Output of a DFT surrogate for materials that may not exist (not first-principles results):

[ML-r²SCAN] Ag2PtH4 (I4/mmm): widest phonon gap = 810 cm-1
[ML-r²SCAN] La2Ag3AuZn4 (P4/mmm): lowest plasmon = 10.8 eV